Estimates, from a fitted model

Columns: ML-estimated energy gap [electronvolts]; ML-estimated melting temperature [K]
Zn2S0.3Te2.7O8 (C2/c) | 3.93, 1025
Ag1 As2 Cr1 S6 | 1.29, 921
ZnIn2S0.4Te3.6 | 1.51, 1114
cubic Ag1 Se2 Y1 (Fm-3m) | 1.81, 1418
TmS3 | 2.10, 1395
Ga1 Na1 Se2 | 2.93, 1042
orthorhombic Cu1 S3 Sr1 Tm1 (Cmcm) | 2.56, 1594
CsGd0.9Sb0.1ZnSe3 | 2.70, 1443
Al1 H1 Sn1 Sr1 | 0.54, 991
tetragonal BaMn1.92B0.08Sb2 (I4/mmm) | 0.44, 1478
CsAlSe2 | 3.70, 1139
YCr0.1Fe0.9O3 | 2.05, 2036
Ir0.08Ru0.92S1.9 | 1.34, 1838
Fe1 In1 S1 | 0.62, 1057
Li4GeP3.9Ta0.1S12 | 2.59, 827
PbSe0.02S0.98 | 0.42, 1359